Neural-network predictions for known or invented materials (not calculations).

Sr₃Ta₂O₇ in No. 8 was studied in ML-r2SCAN, where its cohesive energy equals 6.58 eV/atom.

Sr₄SnSbO in No. 63 was studied in ML-r2SCAN+rVV10, where its cohesive energy equals 4.02 eV/atom.

Nb₂RuGa₃ in No. 194 was studied in ML-r2SCAN, where its cohesive energy equals 4.98 eV/atom.

Within ML-r2SCAN+rVV10, OsOFCl in No. 44 is found to have a cohesive energy of 4.73 eV/atom.

Within ML-r2SCAN, Ca₂Mg₃CuSb₄ in No. 115 is found to have a cohesive energy of 2.96 eV/atom.

Tl2TiO3 in P-3 was studied in ML-r2SCAN, where its cohesive energy equals 4.96 eV/atom.

Within ML-r2SCAN+rVV10, Ti₂F₁₃ in No. 2 is found to have a cohesive energy of 3.83 eV/atom.

Within ML-r2SCAN, ScAlZn11 in C2/m is found to have a cohesive energy of 1.96 eV/atom.

Lu₃Sn₃Sb₂Te₈S in No. 42 was studied in ML-r2SCAN, where its cohesive energy equals 3.72 eV/atom.

Within ML-r2SCAN, BaNi₄In₆ in No. 141 is found to have a cohesive energy of 3.40 eV/atom.

Within ML-r2SCAN+rVV10, Mg₄MnTe₅ in No. 82 is found to have a cohesive energy of 3.26 eV/atom.

Ba₂Ca(HPO₄)₂(H₂PO₄)₂ in No. 14 was studied in ML-r2SCAN, where its cohesive energy equals 5.12 eV/atom.